{"formula": "trigonal IrMgO6Pd", "sg": "#149", "case": "at 300 K", "xc": "ML-DFT-r2SCAN", "c-axis phonon thermal conductivity kph [W m-1 K-1]": 7}
{"formula": "orthorhombic Cu2O3Ti", "sg": "#59", "xc": "ML-r2SCAN+U", "magnetization M [μB per atom]": 0.00}